Estimates, from a fitted model

Columns: ML-estimated electrical resistivity [μΩ cm]; ML-estimated thermal conductivity [W/mK]; ML-estimated highest phonon frequency [cm⁻¹]; ML-estimated compression modulus [GPa]
Pt4Sn13Ce3 | 61, 13.4, 188, 89
CaNiC3 | 44.4, 23.3, 1437, 110
MoSn2 | 105, 6.6, 237, 117
Nd0.3La0.7 | 87, 9.3, 126, 28.6
Zr3BN2 | 41.8, 29.0, 624, 221
CaPtSb | 39.5, 20.6, 202, 90
tetragonal As2CsIr2 (I4/mmm) | 99, 10.1, 304, 55
Co7C3 | 63, 8.7, 694, 239
B2Rh | 27.6, 49.4, 840, 260
V0.9Pd0.1 | 44.2, 21.9, 315, 177
NaAl0.98Ga0.02Ge | 1116, 2.93, 334, 38.4
LaPdO2 | 39.4, 5.01, 566, 123
EuRu5In | 99, 10.5, 293, 167
hexagonal Nb6Ge6Y (P6/mmm) | 95, 8.6, 325, 158
Sm3BeTi | 166, 3.03, 304, 50
Pd5ScAs | 29.7, 26.6, 240, 150